Q: What does ML-r2SCAN+rVV10 give for melt-quenched amorphous Ge₂₅Sb₁₅Te₂₆S₃₄ (remark: a learned potential made the glass)?
A: The E-modulus is 21.7 GPa.

Q: What does ML-r2SCAN+rVV10 give for melt-quenched amorphous 87.6TeO₂·12.4Ta₂O₅ (remark: a learned potential made the glass)?
A: The E-modulus is 55 GPa.

Task: estimate the ML-r2SCAN+rVV10 result for melt-quenched amorphous 65.3In₂O₃·34.7SnO₂ (remark: a learned potential made the glass).
Answer: E-modulus 112 GPa

Q: What does ML-r2SCAN+rVV10 give for melt-quenched amorphous Ge₃₁As₂₅Se₄₄ (remark: a learned potential made the glass)?
A: The E-modulus is 25.0 GPa.

Q: What does ML-r2SCAN+rVV10 give for melt-quenched amorphous La₀.₄₂Ba₀.₂₄Sr₀.₂₃Al₀.₁₁O₀.₅₀₆N₀.₅₀₆ (remark: a learned potential made the glass)?
A: The E-modulus is 51.2 GPa.

Task: estimate the ML-r2SCAN+rVV10 result for melt-quenched amorphous Ga₀.₇₂Hf₀.₂₈O₀.₅₉₄N₀.₆₉₇ (remark: a learned potential made the glass).
Answer: E-modulus 139 GPa

Q: What does ML-r2SCAN+rVV10 give for melt-quenched amorphous 85.6SnO₂·11.1Ga₂O₃·3.3GeO₂ (remark: a learned potential made the glass)?
A: The E-modulus is 129 GPa.

Q: What does ML-r2SCAN+rVV10 give for melt-quenched amorphous 40.4Ga₂O₃·52.9ZrO₂·6.6Ta₂O₅ (remark: a learned potential made the glass)?
A: The E-modulus is 118 GPa.

Task: estimate the ML-r2SCAN+rVV10 result for amorphous Bi63Co31Sc6 oxide (remark: a learned potential made the glass).
Answer: E-modulus 50.6 GPa

Task: estimate the ML-r2SCAN+rVV10 result for melt-quenched amorphous Pt₂₀Ge₂₅Se₅₅ (remark: a learned potential made the glass).
Answer: E-modulus 26.4 GPa

Task: estimate the ML-r2SCAN+rVV10 result for melt-quenched amorphous Si₂₅N₃₁H₄₄ (2.175 g/cm3) (remark: a learned potential made the glass).
Answer: E-modulus 88 GPa

Q: What does ML-r2SCAN+rVV10 give for amorphous Zr43Hf29Mo28 oxide (remark: a learned potential made the glass)?
A: The E-modulus is 104 GPa.